Compound, Space group, Theory, ρλ along the worst axis [×10⁻¹⁶ Ω m²]
triclinic CaIr4Si6, P-1, ML-DFT-r2SCAN, 125